Hf2SnO6 (P21/c)
functional: ML-hybrid DFT (HSE06)
birefringence Δn: 0.065

C₆H₃Li₂Br₃O₇ (Pn3̄)
functional: ML-r²SCAN+rVV10
minimum lattice thermal conductivity: 0.671 W/mK

Zr₃O₂ (Imm2)
functional: ML-DFT (r2SCAN)
resistivity–mean free path product along the best axis: 35.9 ×10⁻¹⁶ Ω m²

1T-NiLi₂O₂
functional: ML-r²SCAN+U
E(next same-spin CB) − E(lowest CB): 0.06 eV

Hf3Th4In2Cu7Bi15 (R3m)
functional: ML-DFT (r2SCAN)
lowest plasma frequency ω_p: 1.00 eV

NbNdNaKO₅ (P4/nmm)
functional: ML-r²SCAN shifted to the HSE06 gap
optical birefringence at 589 nm: 0.0155

Sr2Al4NiGe2Ru (I4mm)
functional: ML-DFT (r2SCAN)
elastic constant C11: 145 GPa

ScSrLiBr₆ (P3̄1c), bromine monovacancy (V_{Br})
functional: ML-DD-RSH-CAM
remark: further charges may be stable
(+1/0) defect level below the bottom of the conduction band: 1.72 eV

SnCs₂As₂S₆ (P3̄)
functional: ML-r²SCAN+rVV10
phonon cutoff frequency: 404 cm-1

Nb₃CaO₇N (Cm)
functional: ML-DFT (r2SCAN)
average volume per atom: 13.9 Å3/atom

Ca2NiPt4Ge3 (P-4m2)
functional: ML-DFT (r2SCAN)
T_D derived from the average phonon frequency: 266 K

potassium tellurite (P2₁/c)
functional: ML-r²SCAN shifted to the HSE06 gap
direct absorption onset at α = 10 μm⁻¹: 5.00 eV

In₂Ir₂Co₂FeTi (P4̄m2)
functional: ML-DFT (r2SCAN)
bare Drude plasma energy: 3.37 eV

BaB₂Se₄ (Cccm), palladium at the barium position (Pd_{Ba}), growth conditions giving the lowest defect formation energy
functional: ML-r²SCAN+rVV10 with HSE06 band edges
remark: further charges may be stable
formation energy at the VBM for charge state +1: 1.50 eV

FeVO₂ (Fm3̄m)
functional: ML-DFT (r2SCAN)
log-log slope of magnetic moment versus volume: 0.39

Hf₂NaK₃O₆ (C2/m)
functional: ML-r²SCAN+SOC
valence-band spin splitting: 0.00 meV